Surrogate-model predictions

crystal  theory  work of separation W_sep [J m-2]
YGe(010) on La10Si8O3(10-10)  surrogate r2SCAN+rVV10  1.82